Formula, Space group, Theory, Static ε_r
CdMg4Se5, I-4m2, ML-r2SCAN, 7.2
tetragonal Ca4AsPS, I4mm, ML-r2SCAN, 23.4
cubic SrLa2Se4, Fd-3m, ML-r2SCAN and r2SCAN+rVV10, 11.4
orthorhombic NH4LiSeO4, Pna2_1, ML-HSE06, 5.36
NaEu(SO4)2, P-1, ML-r2SCAN, 9.7
monoclinic Mg3Ac(CN2)2F5, Cm, ML-r2SCAN, 8.7
HfSn3O5, P21/c, ML-r2SCAN, 20.3
monoclinic Nd2MnGaO6, P2_1/c, ML-HSE06, 19.9
LiZn2AlTe4, Pmn21, ML-r2SCAN+rVV10, 9.0
monoclinic CaTa2N4, Cc, ML-r2SCAN, 23.5
cubic Ra2MnUO6, Fm-3m, ML-r2SCAN+U and HSE06, 21.6
orthorhombic ScCuS2, Pnma, ML-r2SCAN and r2SCAN+rVV10, 17.1